Estimates for ideal, clean interfaces

{"formula": "Pm-3m HoRh(110) grown on P-6m2 ZrTe(11-20)", "xc": "ML-predicted r2SCAN+rVV10", "work of separation [J/m2]": 2.09}
{"formula": "I4/mcm Pt3Ge(101) on I4/mcm Ta5Si3(101)", "xc": "ML-predicted r2SCAN+rVV10", "work of separation [J/m2]": 4.58}
{"formula": "I4/mmm SrGa4(112) grown on Im-3m Li(110)", "xc": "ML-predicted r2SCAN+rVV10", "work of separation [J/m2]": 1.42}
{"formula": "Fm-3m Cu(100) grown on P-1 Mg2V2O7(010)", "xc": "ML-predicted r2SCAN+rVV10", "remark": "this method failed a lab check: work of separation", "work of separation [J/m2]": 0.91}
{"formula": "Pm-3m TbZn(110) grown on Fddd TiSi2(111)", "xc": "ML-predicted r2SCAN+rVV10", "work of separation [J/m2]": 2.45}
{"formula": "Pnma Cr3C2(001) grown on I4/mcm Zr2Si(101)", "xc": "ML-predicted r2SCAN+rVV10", "work of separation [J/m2]": 4.15}
{"formula": "P6_3/mmc Ta3AlC2(0001) grown on Pm-3m BaMoO3(110)", "xc": "ML-predicted r2SCAN+rVV10", "work of separation [J/m2]": 2.68}
{"formula": "R-3c Al2O3(0001) grown on I-42d AgInS2(110)", "xc": "ML-predicted r2SCAN+rVV10", "work of separation [J/m2]": 0.96}